{"compound": "WS2", "space_group": "P63/mmc", "system": "V on W's site, in the growth that favours it most", "method": "ML-r2SCAN+rVV10 with HSE06 band edges", "remark": "further charges may be stable", "defect formation energy with E_F halfway between the VBM and CBM [eV]": -0.40}
{"compound": "monoclinic MgHg2Te3", "space_group": "Cc", "system": "lithium interstitial defect", "method": "an ML model of the study of a defect (r2SCAN+rVV10, against HSE06's band edges)", "remark": "further charges may be stable", "formation energy of the defect with the Fermi level at mid-gap, under growth conditions that favour it [eV]": 0.17}
{"compound": "Mg5ZnO6", "space_group": "C2/m", "system": "Ce on Zn's site, in the growth that favours it most", "method": "ML-r2SCAN with HSE06 band edges", "remark": "further charges may be stable", "defect formation energy with E_F halfway between the VBM and CBM [eV]": 2.30}
{"compound": "orthorhombic Sb2Se3", "space_group": "Pnma", "system": "palladium substituting for selenium, under the most favorable growth conditions for the defect", "method": "ML-r2SCAN+rVV10 with HSE06 band edges", "remark": "further charges may be stable", "defect formation energy with E_F halfway between the VBM and CBM [eV]": 1.07}